Machine-learning estimates, not calculations

Ga on Al's site next to Re on Al's site in θ-Al2O3 (C2/m) was studied in ML-predicted HSE06 (remark: shallow levels aren't counted), where its (+2/+1) charge transition level above the VBM equals 2.31 eV.

Within surrogate HSE06, a complex of a Sn dopant on a Hf site and a Se dopant on an O site in ferroelectric orthorhombic HfO2 (remark: shallow levels aren't counted) is found to have a (+4/+2) charge transition level above the VBM of 1.07 eV.

Within estimated HSE06, a complex of a Mn interstitial defect and substitutional Bi in Si (remark: shallow levels aren't counted) is found to have a (+1/0) charge transition level above the VBM of 0.83 eV.

A complex of an Y dopant on a Zr site and a Ba dopant on a Hf site in ordered Hf0.5Zr0.5O2 (Pc, #7) (compositionally ordered alloy) was studied in ML-estimated HSE06 (remark: shallow levels aren't counted), where its (+1/0) charge transition level above the VBM equals 0.64 eV.

A complex of a Sn dopant on a Si site and a Ga dopant on a C site in beta-SiC was studied in ML-HSE06 (remark: shallow levels aren't counted), where its (+1/0) charge transition level above the VBM equals 0.75 eV.

A complex of a W dopant on a Zr site and an Al dopant on a Zr site in monoclinic ZrO2 (P21/c, #14) was studied in ML-HSE06 (remark: shallow levels aren't counted), where its (+1/0) charge transition level above the VBM equals 3.26 eV.

A complex of a Be interstitial defect and a Se dopant on a Si site in zinc-blende Si0.5Ge0.5 (F-43m, #216) (compositionally ordered alloy) was studied in ML-HSE06 (remark: shallow levels aren't counted), where its (+1/0) charge transition level above the VBM equals 0.64 eV.

Within ML-HSE06, a complex of a Na dopant on a Zr site and a Mg dopant on a Si site in zircon-type ZrSiO4 (remark: shallow levels aren't counted) is found to have a (-3/-4) charge transition level above the VBM of 2.76 eV.

A complex of a Ni interstitial defect and a F interstitial defect in h-BN (P63/mmc, #194) was studied in ML-predicted HSE06 (remark: shallow levels aren't counted), where its (0/-1) charge transition level above the VBM equals 3.68 eV.

C on O's site next to Ga on Sn's site in rutile SnO2 (P42/mnm) was studied in ML-predicted HSE06 (remark: shallow levels aren't counted), where its (+5/+3) charge transition level above the VBM equals 1.56 eV.

Within ML-HSE06, I on N's site next to O on N's site in wurtzite GaN (P63mc) (remark: shallow levels aren't counted) is found to have a (+3/+1) charge transition level above the VBM of 2.44 eV.

A complex of a N dopant on an O site and a Li dopant on a Mg site in MgO was studied in ML-predicted HSE06 (remark: shallow levels aren't counted), where its (0/-1) charge transition level above the VBM equals 1.74 eV.

A complex of a Te dopant on an As site and a Re dopant on a Ga site in GaAs was studied in surrogate HSE06 (remark: shallow levels aren't counted), where its (+1/0) charge transition level above the VBM equals 0.92 eV.

A complex of a P dopant on an In site and a Be dopant on an In site in bixbyite In2O3 (Ia-3, #206) was studied in ML-HSE06 (remark: shallow levels aren't counted), where its (+3/+2) charge transition level above the VBM equals 0.62 eV.

Within surrogate HSE06, B on In's site next to interstitial F in zinc-blende InP (F-43m) (remark: shallow levels aren't counted) is found to have a (0/-1) charge transition level above the VBM of 0.55 eV.

Within ML-predicted HSE06, a complex of a Na interstitial defect and a Ge dopant on an Y site in cubic Y2O3 (Ia-3, #206) (remark: shallow levels aren't counted) is found to have a (-1/-2) charge transition level above the VBM of 4.81 eV.